Estimates, from a fitted model

Columns: ML-estimated elastic stiffness c_12 [gigapascals]; ML-estimated formation enthalpy [eV/atom]
aluminum silicide (Al3Si7): 54 0.01
Fe0.87Mn0.13: 105 0.00
molybdenum phosphide (Mo5P3): 171 -0.53
erbium indium nitride (ErIn2N3): 100 -0.70
gadolinium telluride (GdTe13): 14.6 -0.22
rubidium silver yttrium chloride (Rb2AgYCl6): 16.5 -2.1
Sc2Ni intermetallic: 69 -0.38
SbBi0.02As0.98: 29.4 -0.05
Pt0.26Os0.74 intermetallic: 235 0.05
Zr0.2Ti0.8C0.91: 113 -1.0
Fe0.7Pd0.3: 120 -0.05
hafnium zirconium carbide (Hf0.96Zr0.04C): 104 -1.1
thallium calcium fluoride (TlCaF3): 28.3 -3.2
AsNi2Zr: 134 -0.80
zirconium hafnium carbide (Zr0.96Hf0.04C0.94): 100 -1.1
ruthenium iridium oxide (Ru0.4Ir0.6O2): 234 -1.0